Estimates, from a fitted model

Each compound, then its ML-estimated Debye temperature Θ_D [kelvins]
RbNa8In3P6 283
niobium ruthenium cobalt germanide Nb₂₀.₄Ru₅.₄Co₀.₃Ge₃.₉ 405
VAs₂Ru₂ 341
Nb3CrO6 524
bismuth chromium scandium telluride Bi₂Cr₃.₁Sc₀.₄Te₂ 193
intermetallic DyRhPb 212
sodium magnesium selenide Na₂MgSe₂ 261
barium iridium ruthenium arsenide Ba₀.₈₅Ir₃.₇₅Ru₀.₂₅As₁₂ 306
Al65Mn23Au12 417
sodium tin sulfide Na₈SnS₆ 291
LuPd0.136Ag0.544P3.13 339
SrFe₂As₁.₇P₀.₃ 286
PIrGa (space group Pnma) 317
Tm2Fe3Sn5 258
iron chromium antimonide Fe₀.₉₄Cr₀.₀₆Sb₂ 323
tantalum copper sulfide TaCuS₆ 224
barium hafnium boride BaHfB₃ 445
Na5Pb2O6 333
intermetallic BaRhGa 163
GePTb 347
lanthanum platinum germanide LaPt₀.₇Ge₁.₃ 248
Nd2MnCoO6 410
niobium manganese arsenide NbMn₂As₁₂ 369
intermetallic Mn₅Ga₂La 336
intermetallic Er₂CoAl₃ 350
SiFeCl 465
terbium nickel oxide Tb₃Ni₇O₂ 321
Ni₀.₉₃S₀.₆₉Se₀.₃₁ 348
neodymium nickel bismuth antimonide NdNi₀.₇₂Bi₀.₈₅₆Sb₁.₂₈₄ 220
Mg₀.₈₅V₂Se₃.₆S₀.₄ (space group #12) 291
intermetallic La₃Au₄Ni₄ 194
Ba₇Si₈Mn₉ 245